Machine-learning estimates for real and hypothetical materials

| compound | symmetry | functional | remark | result |
|---|---|---|---|---|
| Fm-3m KH(110) on P63/m Si3N4(10-10) | - | ML-r²SCAN+rVV10 with HSE06 band edges | - | valence band step from Si₃N₄ to KH -0.18 eV |
| W3Pd12Ge | P4/mmm | ML-r2SCAN meta-GGA | - | bulk modulus B 217 GPa |
| Ni (001)/ThH2-structured Pt₂Si (100) stack | - | ML-r²SCAN+rVV10 | this method failed a lab check | ideal work of separation (W_sep) 3.85 J/m2 |
| amorphous Si₆₈N₂₉H₃ (at.%, 2.479 g/cm3) | - | ML-r²SCAN+rVV10 | a learned potential made the glass | Young's modulus 145 GPa |
| amorphous (Al₂O₃)₀.₈₇(La₂O₃)₀.₁₃ | - | ML-r²SCAN+rVV10 | a learned potential made the glass | dens. 3.72 g/cm^3 |
| LaGaO₃–KTa₀.₂₅Nb₀.₇₅O₃ heterointerface on a (001) SrGeO₃ substrate | - | an ML model of a dielectric-dependent hybrid with spin–orbit coupling | this method failed a lab check | valence band step from KTa₀.₂₅Nb₀.₇₅O₃ to LaGaO₃ 0.07 eV |
| CoOs on a-SiO₂ | - | ML-r2SCAN meta-GGA | a learned potential made the glass; this method failed a lab check | effective work function 4.52 eV |
| a-Si₀.₈Ta₀.₂O₁.₂₈P₀.₅₅/GaN interface | - | ML-r²SCAN with hybrid band edges | a learned potential made the glass; this method failed a lab check | conduction band step from GaN to Si₀.₈Ta₀.₂O₁.₂₈P₀.₅₅ 2.54 eV |